formula, space group, system, method, remark, result
ordered MoSe1.5S0.5, P-6m2, "pair of S_Se and Se_S antisite defects, charge: 0", ML-r2SCAN+rVV10, -, close anti-site pair energy -0.15 eV
SrLa2Ag2BiF17, P-1, -, ML-r2SCAN meta-GGA, -, m_h* 11.9 m₀
ML WSSe (Se side down) in contact with AuIn2 (111), -, -, ML-r2SCAN+rVV10, -, work of separation without relaxation 0.39 J m-2
SrPd2 (111)/HfSe3 (101) interface, -, -, ML-r2SCAN+rVV10, this method failed a lab check, work per unit area to separate the interface into two free surfaces 1.81 J m-2